Task: estimate the ML-r2SCAN+rVV10 with HSE06 band edges result for Ag(001)/Li2O(111) (antifluorite structure).
Answer: Schottky barrier height for electrons 4.77 eV

Task: estimate the ML-r2SCAN+rVV10 with HSE06 band edges result for Mo(110)/CaMoO4(112) (scheelite structure).
Answer: Schottky barrier height for electrons 0.60 eV

Task: estimate the ML-r2SCAN+rVV10 with HSE06 band edges result for Rh(001)/Y2SiO5(−111) (X2 oxyorthosilicate structure).
Answer: Schottky barrier height for electrons 3.35 eV

Task: estimate the ML-r2SCAN+rVV10 with HSE06 band edges result for Y(0001) on ScN(001) (rock salt structure).
Answer: Schottky barrier height for electrons -0.48 eV

Task: estimate the ML-r2SCAN+rVV10 with HSE06 band edges result for In(101)/CaWO4(001) (scheelite structure).
Answer: Schottky barrier height for electrons 0.92 eV

Task: estimate the ML-r2SCAN+rVV10 with HSE06 band edges result for Pd(111)/BaSO4(001) (baryte structure).
Answer: Schottky barrier height for electrons 4.71 eV

Task: estimate the ML-r2SCAN+rVV10 with HSE06 band edges result for Mo(110)/WO3(−101) (monoclinic tungsten trioxide structure).
Answer: Schottky barrier height for electrons -0.07 eV

Task: estimate the ML-r2SCAN+rVV10 with HSE06 band edges result for Cu(111)/LaGaO3(010) (orthorhombic perovskite structure).
Answer: Schottky barrier height for electrons 2.94 eV

Q: What does ML-r2SCAN+rVV10 with HSE06 band edges give for Sn(100)/BeAl2O4(101) (olivine structure)?
A: The Schottky barrier height for electrons is 4.57 eV.

Q: What does ML-r2SCAN+rVV10 with HSE06 band edges give for Ru(0001)/NaTaO3(010) (orthorhombic perovskite structure)?
A: The Schottky barrier height for electrons is 0.47 eV.

Task: estimate the ML-r2SCAN+rVV10 with HSE06 band edges result for Ru(0001)/Sr2TiO4(001) (K2NiF4 structure).
Answer: Schottky barrier height for electrons 0.83 eV

Task: estimate the ML-r2SCAN+rVV10 with HSE06 band edges result for Ti(0001) on MgTiO3(10−14) (ilmenite structure).
Answer: Schottky barrier height for electrons 0.75 eV

Q: What does ML-r2SCAN+rVV10 with HSE06 band edges give for Ir(111)/La2SiO5(100) (X1 oxyorthosilicate structure)?
A: The Schottky barrier height for electrons is 3.47 eV.

Task: estimate the ML-r2SCAN+rVV10 with HSE06 band edges result for Sc(0001)/LaOCl(001) (matlockite structure).
Answer: Schottky barrier height for electrons 0.86 eV

Q: What does ML-r2SCAN+rVV10 with HSE06 band edges give for CuAu(101) on PbWO4(001) (scheelite structure)?
A: The Schottky barrier height for electrons is 1.54 eV.

Task: estimate the ML-r2SCAN+rVV10 with HSE06 band edges result for K(110)/YF3(001) (β-YF3 structure).
Answer: Schottky barrier height for electrons 2.32 eV

Task: estimate the ML-r2SCAN+rVV10 with HSE06 band edges result for Au(001)/NaF(110) (rock salt structure).
Answer: Schottky barrier height for electrons 4.48 eV

Q: What does ML-r2SCAN+rVV10 with HSE06 band edges give for CuPd(110) on AlN(11−20) (wurtzite structure)?
A: The Schottky barrier height for electrons is 3.30 eV.

Q: What does ML-r2SCAN+rVV10 with HSE06 band edges give for Cu3Au(111)/LaGaO3(100) (orthorhombic perovskite structure)?
A: The Schottky barrier height for electrons is 2.19 eV.

Task: estimate the ML-r2SCAN+rVV10 with HSE06 band edges result for Pt(001) on C(001) (diamond structure).
Answer: Schottky barrier height for electrons 4.50 eV

Q: What does ML-r2SCAN+rVV10 with HSE06 band edges give for Pb(111) on KCl(110) (rock salt structure)?
A: The Schottky barrier height for electrons is 2.77 eV.

Task: estimate the ML-r2SCAN+rVV10 with HSE06 band edges result for Hf(0001) on LaGaO3(120) (orthorhombic perovskite structure).
Answer: Schottky barrier height for electrons 1.58 eV

Q: What does ML-r2SCAN+rVV10 with HSE06 band edges give for Ta(110)/Pb-terminated PbTiO3(100) (tetragonal perovskite structure)?
A: The Schottky barrier height for electrons is 0.49 eV.

Task: estimate the ML-r2SCAN+rVV10 with HSE06 band edges result for Os(0001) on YTaO4(010) (M′-fergusonite structure).
Answer: Schottky barrier height for electrons 1.35 eV

Q: What does ML-r2SCAN+rVV10 with HSE06 band edges give for Mg(0001)/SrO(001) (rock salt structure)?
A: The Schottky barrier height for electrons is 1.41 eV.

Q: What does ML-r2SCAN+rVV10 with HSE06 band edges give for Au(001)/AlN(10−10) (wurtzite structure)?
A: The Schottky barrier height for electrons is 3.43 eV.

Q: What does ML-r2SCAN+rVV10 with HSE06 band edges give for Au(001)/ThO2(110) (fluorite structure)?
A: The Schottky barrier height for electrons is 4.01 eV.

Q: What does ML-r2SCAN+rVV10 with HSE06 band edges give for Mg(0001)/Nb2O5(110) (B-type pentoxide structure)?
A: The Schottky barrier height for electrons is 0.33 eV.

Task: estimate the ML-r2SCAN+rVV10 with HSE06 band edges result for Fe(110)/BeAl2O4(100) (olivine structure).
Answer: Schottky barrier height for electrons 4.70 eV

Q: What does ML-r2SCAN+rVV10 with HSE06 band edges give for Co(0001)/ZnAl2O4(001) (spinel structure)?
A: The Schottky barrier height for electrons is 2.65 eV.

Q: What does ML-r2SCAN+rVV10 with HSE06 band edges give for Pt(001)/SrF2(110) (fluorite structure)?
A: The Schottky barrier height for electrons is 4.99 eV.

Task: estimate the ML-r2SCAN+rVV10 with HSE06 band edges result for Pb(111)/AlF3(01−12) (rhombohedral trifluoride structure).
Answer: Schottky barrier height for electrons 1.34 eV